Estimated by a model fitted to DFT

theta-Al₂O₃, vacancy-carbon pair (Vac_Al–C_O) / ML-predicted hybrid DFT (HSE06) (remark: shallow levels aren't counted) / transition level above valence band (0/-1) 3.55 eV
4H-SiC, hydrogen-scandium pair (Hᵢ–Sc_Si) / ML-hybrid DFT (HSE06) / binding energy (positive if they attract) (Sc_Si(-1) + H_i(-1) → Sc_Si–H_i(-2)) -0.02 eV